Surrogate-model predictions for real and hypothetical materials

ML-r2SCAN run on crystalline WVC2 on amorphous ZrO2 with 7 O/nm² between them (remark: a learned potential made the glass; this method failed a lab check) finished: effective work function = 4.33 eV
ML-HSE06 run on BaCeAs2 [R-3m] finished: predicted energy gap = 1.05 eV
ML-r2SCAN+rVV10 with HSE06 band edges run on film of P4_2/mnm SnO2(110) on R-3m TlSbTe2(10-14) finished: valence band lineup (film measured from the substrate) = -3.24 eV
ML-r2SCAN with HSE06's shift run on a-Hf0.68Al0.16Si0.16Ox (remark: a learned potential made the glass; this method failed a lab check) finished: predicted Tauc bandgap Eg = 5.69 eV
ML-r2SCAN, quasi-harmonic to first order run on Be2Zn7Cd7Te2Se14 [P1] finished: mean linear thermal expansion coefficient at 300 K from r2SCAN = 7.3 ppm/°C
ML-r2SCAN run on Y2C on top of O-terminated diamond(110) finished: energy per unit interface area = -4.07 J m-2
ML-r2SCAN+rVV10 run on Na2Ti3O7 [P21/m], (103) surface finished: E_vac − E_VBM = 6.16 eV
ML-r2SCAN run on MgNiIr [Imma], neutral Ni vacancy, Ni-rich finished: E_form = 1.54 eV